Estimates from a network trained on simulations for materials that may not exist (not simulated directly):

Q: What does ML-r²SCAN give for Cs3Ni6Tl2 (Cmm2) (remark: probably metallic, and in good metals electrons carry most of the heat)?
A: The minimum lattice thermal conductivity is 0.30 W/(m K).

Task: estimate the ML-r²SCAN result for Lu1 Sn1 (Pnma).
Answer: volume 26 Å³ per atom